Approximate values: calculated results with some random noise added.

The approximate r²SCAN+rVV10 with HSE06 band edges result for the conduction band lineup (GaGeTe measured from PbI2) of GaGeTe on PbI2 is about 0.93 eV.
Approximate r²SCAN+rVV10 with HSE06 band edges | monolayer ZrSe2 stacked on monolayer PdSe2 | conduction band lineup (ZrSe2 measured from PdSe2) | about -1.6 eV
Turning to GaGeTe on MoSi2N4, the approximate r²SCAN+rVV10 with HSE06 band edges conduction band lineup (GaGeTe measured from MoSi2N4) amounts to -0.28 eV.
When monolayer GaS stacked on monolayer PbBi2Te4 is treated with approximate r²SCAN+rVV10 with HSE06 band edges, the conduction band lineup (GaS measured from PbBi2Te4) is 1.7 eV.
With the approximate r²SCAN+rVV10 with HSE06 band edges functional, the conduction band lineup (SnSe measured from SnSe2) for monolayer SnSe stacked on monolayer SnSe2 (remark: unreliable, as it has next to no gap) works out to 1.95 eV.
Method: approximate r²SCAN+rVV10 with HSE06 band edges; property: conduction band lineup (PtTeS measured from GaSe); structure: PtTeS on GaSe; value: -1.1 eV.
